Lu2Zr2O7 (space group Fd-3m) / ML-r²SCAN / transverse sound speed: 3.58 km/s
VMnMg$_6$O$_8$ (space group Fm-3m) / ML-r²SCAN+U shifted to the HSE06 gap / efficiency of an ideal solar cell 0.5 μm thick by direct absorption: 0.8 %
WV2 (space group P63/mmc) / ML-r²SCAN / elastic constant (C11): 383 GPa
L12 Al$_3$Ho / ML-r²SCAN / vibrational free energy (600 K): -118 meV/atom
ZrScN (space group Pnma) / ML-r²SCAN / universal anisotropy index: 3.1
Nb$_2$CaLiO$_6$F (space group P-1) / ML-r²SCAN shifted to the HSE06 gap / refractive index at 589 nm (along c): 1.99
Ni$_2$CoRe (space group I4/mmm) / ML-revTPSS / largest atomic moment: 1.00 μB
Fe2Ni3P6O24U (space group P1) / ML-r²SCAN+U shifted to the HSE06 gap / estimated onset above band gap: 0.049 eV
Sc2SeZn3 (space group R-3m) / ML-r²SCAN / rms Fermi velocity: 4.42 ×10⁵ m/s
GdB2 on 3C-SiC(001) / ML-r²SCAN with HSE06 band edges (remark: this method failed a lab check; 4f levels left out) / hole barrier: 1.77 eV
Bi$_2$Cu$_7$Y$_3$ (space group Fm-3m) / ML-r²SCAN / transverse sound speed: 2.08 km/s
V$_2$CsSbO$_8$ (space group P-3) / ML-r²SCAN with spin–orbit coupling / conduction spin splitting coefficient α: 0.0000 eV Å
Co$_{21}$Ge$_2$B$_6$ (space group Fm-3m) / ML-r²SCAN / states at the Fermi level: 0.83 per eV per atom
Cmcm SnSe(010) with a P4/mmm CoPt(001) overlayer / ML-r²SCAN+rVV10 with HSE06 band edges (remark: this method failed a lab check) / hole barrier: 0.47 eV
Zn$_6$W (space group Fm-3m) / ML-r²SCAN / elastic constant (C12): 91 GPa
C$_{15}$H$_{17}$B$_3$O$_3$Se (space group P-1) / ML-r²SCAN+rVV10 shifted to the HSE06 gap / Abbe number: 19.8
Te$_2$O (space group C2) / ML-r²SCAN+rVV10 and r²SCAN / largest longitudinal e: 2.50 C/m²
GaBaIO$_6$ (space group P312) / ML-r²SCAN / transverse sound speed: 2.78 km/s
Pt$_2$LuK$_3$O$_7$ (space group P6$_3$/m) / ML-r²SCAN shifted to the HSE06 gap / Abbe number: 19.4
TaSi$_2$(0001)–CuPd(110) interface / ML-r²SCAN+rVV10 (remark: this method failed a lab check) / contact angle: 0 degrees
TaNbGeFe (space group P4mm) / ML-r²SCAN / reflectance (650 nm): 55.1 %
InPt$_2$Ba (space group P6$_3$/mmc) / ML-r²SCAN / width of hyperbolic range: 0.001 eV
glassy AgTeS (atomic ratio Ag:Te:S = 7:24:69) / ML-r²SCAN+rVV10 (remark: a learned potential made the glass) / mean bond length: 2.389 Å
Zn$_4$Pd$_4$La$_3$ (space group Immm) / ML-r²SCAN / vibrational free energy (100 K): 11.7 meV/atom
GaScNa$_2$Rb$_4$F$_{12}$ (space group R-3m) / ML-r²SCAN / electron mass (in the ab plane): 0.73 m_e
BaUTeWO9 (space group P3, trigonal), for T = 300 K / ML-r²SCAN / lattice thermal conductivity (c): 0.96 W/(m K)
Ga$_{0.25}$Al$_{0.75}$As/In$_{0.1875}$Al$_{0.8125}$As$_{0.8125}$P$_{0.1875}$ heterojunction grown on GaP(110) / ML-HSE06 with spin–orbit coupling / estimated second layer's gap: 1.25 eV
ZnRhMgSr (space group R3m) / ML-r²SCAN / resistivity times mean free path: 17.6 ×10⁻¹⁶ Ω m²
Ir$_4$HgZrS (space group C2/c) / ML-r²SCAN+rVV10 / cohesive energy: 6.02 eV/atom
Sr$_7$La (space group P4/mmm) / ML-r²SCAN / bulk over shear modulus: 1.75
perovskite CrNdO$_3$ / ML-r²SCAN and PBEsol+U / electronic polarisability: 8.3 Å³ per formula unit
MoIr$_4$Y$_2$Ge$_3$ (space group P-4m2) / ML-r²SCAN / bulk over shear modulus: 3.36